Estimates, from a fitted model

Table. ML-estimated fundamental band gap [electron-volts].
Cs0.7Rb3.3PbI6, 3.07
Cs1.84Rb0.16CO2, 3.97
BeReH9, 5.10
LiMo0.6Nb0.4S2, 1.41
Ta2SnS6, 1.01
SrSi3SnO9 (#188), 5.99
Fe0.7Ba0.3O, 1.06
Tl2Mo7.65Ru1.35S11 (#148), 0.73